Estimates, from a fitted model

Figure 3. Structure of MnCu2O4, whose ML-estimated thermal conductivity is 39.2 W/(m K).
The ML-estimated total thermal conductivity of Hf3In4Pd3 at room temperature is 8.6 W/(m K).
What's the ML-estimated thermal conductivity λ of LiClO3? It's 0.0282 W/(cm K).
At ambient conditions the ML-estimated total thermal conductivity of monoclinic Ca4GdAl3O10 (Cm) is 0.178 W m⁻¹ K⁻¹.
Does anyone have the ML-estimated room-temperature thermal conductivity of K0.8Na0.2LaW2O8 handy?
It's 2.94 W/(m K).